Surrogate-model predictions

crystal; space group; system; method; remark; result
HfZrO4; Pc; Cu_Zr-Cd_Hf pair, an ordered alloy; ML-estimated HSE06 hybrid DFT; shallow levels aren't counted; transition level above valence band (+2/+1) 0.27 eV
4H-SiC; P63mc; P_C-K_C pair; ML-HSE06 hybrid DFT; -; binding energy (positive if they attract) (K_C(0) + P_C(+1) → K_C–P_C(+1)) 0.37 eV
rutile TiO2; P42/mnm; Si_Ti-Se_O pair; ML-predicted HSE06 hybrid DFT; -; binding energy (positive if they attract) (Se_O(+4) + Si_Ti(0) → Se_O–Si_Ti(+4)) 0.71 eV
BN; F-43m; H_i-W_B pair; ML-HSE06 hybrid DFT; -; binding energy (positive if they attract) (W_B(+3) + H_i(+1) → W_B–H_i(+4)) -1.45 eV
diamond cubic Si; -; Be_i-Se_Si pair; ML-HSE06 hybrid DFT; shallow levels aren't counted; transition level below conduction band (+2/+1) 0.58 eV
diamond-cubic C; -; diffusion of C-site Nb via C vacancies, q = -1; estimated HSE06 hybrid DFT; -; migration barrier 9.43 eV
alpha-Al2O3; R-3c; Ge on Al's site next to Na on Al's site; ML-estimated HSE06 hybrid DFT; -; binding energy (positive if they attract) (between neutral defects) 5.57 eV
zinc blende SiGe; -; Zr_Si-In_Ge pair, an ordered alloy; ML-estimated HSE06 hybrid DFT; -; binding energy (positive if they attract) (In_Ge(-1) + Zr_Si(0) + h⁺ → In_Ge–Zr_Si(0)) 0.19 eV